Machine-learning estimates, not calculations

| Crystal | Theory | Remark | Result |
|---|---|---|---|
| CsCl-type TiRe(100) grown on monoclinic Ni3Sn4(001) | surrogate r2SCAN+rVV10 | - | interface separation energy 3.51 J/m² |
| L12 ScRh3(100) grown on face-centered cubic platinum(111) | surrogate r2SCAN+rVV10 | - | interface separation energy 4.68 J/m² |
| face-centered cubic aluminum(100) grown on orthorhombic zirconium monosilicide (111) | surrogate r2SCAN+rVV10 | - | interface separation energy 2.16 J/m² |
| titanium disilicide (010) [Fddd] grown on α-Tl(10-11) | surrogate r2SCAN+rVV10 | - | interface separation energy 1.22 J/m² |
| orthorhombic copper monotelluride (001) grown on monoclinic niobium ditelluride (20-1) | surrogate r2SCAN+rVV10 | - | interface separation energy 0.29 J/m² |
| P63/mmc Ru(10-11) on R-3 CaSnO3(10-14) | surrogate r2SCAN+rVV10 | this method failed a lab check: work of separation | interface separation energy 1.86 J/m² |
| hexagonal hafnium(0001) grown on orthorhombic copper germanium telluride (121) | surrogate r2SCAN+rVV10 | - | interface separation energy 2.63 J/m² |
| cubic Laves phase LuIr2(110) grown on fcc copper(110) | surrogate r2SCAN+rVV10 | - | interface separation energy 4.51 J/m² |
| Pm-3m Ca3BiN(100) on Pnma Sr2Si(100) | surrogate r2SCAN+rVV10 | - | interface separation energy 1.45 J/m² |
| orthorhombic scandium monogermanide (010) grown on cubic YbHg(100) | surrogate r2SCAN+rVV10 | - | interface separation energy 1.84 J/m² |
| monoclinic gallium(III) selenide (010) grown on trigonal magnesium bromide (0001) | surrogate r2SCAN+rVV10 | - | interface separation energy 0.15 J/m² |
| anti-K2NiF4-type Ca4P2O(110) grown on rhombohedral strontium nitride iodide (10-14) | surrogate r2SCAN+rVV10 | - | interface separation energy 0.56 J/m² |
| 413 MAX phase AlTi4N3(0001) grown on monoclinic bismuth oxide (010) | surrogate r2SCAN+rVV10 | this method failed a lab check: work of separation | interface separation energy 2.15 J/m² |
| hexagonal zirconium(10-10) grown on orthorhombic dicalcium silicate (110) | surrogate r2SCAN+rVV10 | this method failed a lab check: work of separation | interface separation energy 1.09 J/m² |
| P63/mmc Zr2InN(10-10) on Pnma NiGe(001) | surrogate r2SCAN+rVV10 | - | interface separation energy 1.86 J/m² |
| monoclinic niobium diantimonide (10-1) grown on tetragonal AlInP2(100) [zincblende (110)] | surrogate r2SCAN+rVV10 | this method failed a lab check: work of separation | interface separation energy 0.9 J/m² |
| cubic silicon(111) grown on indium monoselenide (0001) [P63/mmc] | surrogate r2SCAN+rVV10 | - | interface separation energy 0.95 J/m² |
| trigonal hafnium ditelluride (0001) grown on B1 erbium arsenide (100) | surrogate r2SCAN+rVV10 | - | interface separation energy 0.46 J/m² |
| hexagonal magnesium(0001) grown on hexagonal Pd2Ge(10-10) | surrogate r2SCAN+rVV10 | - | interface separation energy 2.37 J/m² |
| hexagonal rhenium(10-10) grown on ζ-Fe2N-type ditungsten carbide (010) | surrogate r2SCAN+rVV10 | - | interface separation energy 5.44 J/m² |
| Pm-3m Pd3Sn(100) on Cmc21 SrBi2Ta2O9(100) | surrogate r2SCAN+rVV10 | this method failed a lab check: work of separation | interface separation energy 1.31 J/m² |
| face-centered cubic gold(110) grown on trigonal lanthanum oxide (0001) | surrogate r2SCAN+rVV10 | this method failed a lab check: work of separation | interface separation energy 0.85 J/m² |
| cubic ytterbium(111) grown on orthorhombic copper monotelluride (001) | surrogate r2SCAN+rVV10 | - | interface separation energy 1.39 J/m² |
| R-3 NaBiO3(0001) on R3m MoS2(0001) | surrogate r2SCAN+rVV10 | - | interface separation energy 0.33 J/m² |
| P3121 Te(10-10) on P63/mmc ScAl3C3(0001) | surrogate r2SCAN+rVV10 | - | interface separation energy 1.75 J/m² |
| cubic ZrRu(110) grown on tetragonal Ti5Si4(001) | surrogate r2SCAN+rVV10 | - | interface separation energy 3.68 J/m² |
| I4/mmm Rb2HgO2(001) on I-43m Li3NbO4(100) | surrogate r2SCAN+rVV10 | - | interface separation energy 0.48 J/m² |
| zinc(0001) on top of ruthenium dioxide (101) | surrogate r2SCAN+rVV10 | this method has passed no lab check, and failed one on pairs that react | work of interfacial separation per unit area 1.59 J/m² |
| L12 NbRh3(100) grown on cubic LuMg(100) | surrogate r2SCAN+rVV10 | - | interface separation energy 4.61 J/m² |
| cubic LaPd3(111) grown on tantalum nitride (10-10) [P-6m2] | surrogate r2SCAN+rVV10 | - | interface separation energy 1.89 J/m² |
| face-centered cubic gold(111) grown on 3R-CuCrO2(11-20) | surrogate r2SCAN+rVV10 | this method failed a lab check: work of separation | interface separation energy 1.43 J/m² |
| cubic LaNi2(111) grown on tetragonal TiGa3(001) | surrogate r2SCAN+rVV10 | - | interface separation energy 2.36 J/m² |